{"compound": "Tb4GeTe7", "space_group": "P-3m1", "system": "Tb and Ge on each other's sites, charge: 0", "method": "ML-r²SCAN+rVV10", "antisite pair formation energy (nearby sites) [eV]": -0.01}
{"compound": "Ba₀.₅Pb₀.₅Hf₀.₅Ti₀.₅O₃/LaAl₀.₂₅Lu₀.₇₅O₃ heterojunction on SrZr₀.₅Hf₀.₅O₃(001)", "method": "an ML model of a dielectric-dependent hybrid + spin-orbit coupling", "remark": "this method failed a lab check", "electron barrier from Ba₀.₅Pb₀.₅Hf₀.₅Ti₀.₅O₃ into LaAl₀.₂₅Lu₀.₇₅O₃ [eV]": 2.78}